Estimated by a model fitted to DFT

film of CoGa3(001) (P4_2/mnm) on TiN(100) (Fm-3m) by ML-predicted r2SCAN+rVV10 => work of separation 1.86 J/m²
P4/mcc TaTe4(100) on P213 RuGe(100) by ML-predicted r2SCAN+rVV10 (remark: this method failed a lab check: work of separation) => work of separation 1.3 J/m²